Estimated by a model fitted to DFT

[ML-estimated HSE06] HfZrO4 (space group Pc), O vacancy paired with interstitial Mn, an ordered alloy: binding energy (positive if they attract) (v_O(+2) + Mn_i(0) → v_O–Mn_i(+2)) = 1.03 eV